Rough figures, taken from calculations and perturbed at random.

According to approximate hybrid DFT (HSE06), the energy barrier for three-dimensional migration for Ta diffusing interstitially in tetragonal STO (q=+5) equals 3.33 eV.
We consider sulfur substituted for arsenic or phosphorus at the interface between In₀.₅Ga₀.₅P and the GaAs(001) substrate (1.56×10¹⁴ cm⁻²), for which the approximate DFT (r2SCAN) energy to transfer the dopant from the GaAs interior to the interface is -0.25 eV.
Modelling a N-for-C substitution next to an O-for-C substitution in 4H-silicon carbide (#186) with approximate hybrid DFT (HSE06), one finds that the metastable (0/−) thermodynamic transition level above the valence band edge is about 2.79 eV.
For C_N at the Al₀.₂₅Ga₀.₇₅N/GaN(0001) interface (2.85×10¹⁴ cm⁻²), the energy to transfer the dopant from the Al₀.₂₅Ga₀.₇₅N interior to the interface expected from approximate hybrid DFT (HSE06) is about -0.34 eV.
The conduction band offset ΔE_c (positive if lower in TiS₃) that approximate r2SCAN+rVV10 with HSE06 band edges assigns to the Pnma GeSe (100)/P2₁/m TiS₃ (001) heterointerface is about 1.28 eV.
For a system consisting of a N-for-O substitution next to a Sc-for-Hf substitution in hafnia (HfO₂) (#29), the approximate hybrid DFT (HSE06) E_b (neutral pair from neutral constituents, isolated defects minus complex) is about 1.20 eV.
With the approximate PBE0 functional, the (0/2−) thermodynamic transition level above the valence band edge for a Ca-for-Al substitution next to a F-for-O substitution in α-aluminum oxide (#167) works out to about 7.98 eV.
The approximate hybrid DFT (HSE06) metastable (+/0) thermodynamic transition level above the valence band edge for interstitial H next to interstitial H in α-quartz GeO2 (P3121) is 2.7 eV.
At the approximate DFT (r2SCAN) level, the energy of the highest-lying transition state in which the impurity atom moves for vacancy-mediated Be diffusion on the In sublattice in indium(III) phosphide (InP) (q=-4) (remark: The guest and the vacancy have formal charges of one sign, so they may repel, and be kept together only by the definition) is about 2.1 eV.
Within the approximate hybrid DFT (HSE06) approximation, the E_b ((C_O-F_O) (q = -1) formed from C_O (q = -2) + F_O (q = +1), isolated defects minus complex) for C on O's site next to F on O's site in monoclinic ZrO2 (P21/c) takes the value about 0.12 eV.
Based on approximate DFT (r2SCAN), the unrelaxed W_ad for crystalline Ta3Ni on amorphous ZrO2 with 2 O/nm² between them (remark: a learned potential made the glass) is estimated at 4.04 J m⁻².
With approximate DFT (r2SCAN), the band offset shift (Al₀.₅Ga₀.₅As − GaAs) for P_As at the Al₀.₅Ga₀.₅As/GaAs(001) interface (1.56×10¹⁴ cm⁻²) is about 0.00 eV.
Approximate hybrid DFT (HSE06) predicts the metastable (5+/4+) thermodynamic transition level below the conduction band edge for a Cl-for-O substitution next to a Si-for-Zr substitution in monoclinic zirconium dioxide (remark: Cl_O–Si_Zr(+5) can rearrange into a lower defect; Cl_O–Si_Zr(+5) may not be converged; the host may rearrange around Cl_O–Si_Zr(+5)) to be about 4.6 eV.
Density functional theory with approximate r2SCAN+rVV10 with HSE06 band edges puts the valence band offset ΔE_v (positive if lower in HfSSe) for a vertical HfSSe/CdI₂ heterostructure of monolayers (remark: this method failed a lab check: barrier for holes) at about -0.49 eV.
Modelling Fm-3m SrO(100) on F-43m AlAs(100) with approximate r2SCAN+rVV10, one finds that the work of separation is about 1.7 J m⁻².
If approximate HSE06 (VASP, unrelaxed) is used for the Si₀.₅Ge₀.₅/amorphous Ti₀.₅₀(Si,Ge)0.50 interface (sample 3) with Al in place of Si at site 1 of layer 4 (neighboring atoms: 1 Ge and 3 Si), the resulting ΔE_seg (bulk reference) is -0.1 eV.
For a-Y₀.₆Al₀.₄O₁.₅ deposited on InGaAs₂ (remark: a learned potential made the glass; this method failed its lab check), approximate r2SCAN with hybrid band edges gives the conduction-edge offset (Y₀.₆Al₀.₄O₁.₅ relative to InGaAs₂) as 2.6 eV.
